Estimates for ideal, clean interfaces

Q: What does estimated r2SCAN+rVV10 give for the Ag (001)/Ga-terminated 211 MAX-type Ti₂GaC (0001) interface (remark: this method has passed no lab check, and failed one on pairs that react)?
A: The interfacial cleavage energy is 2.14 J/m^2.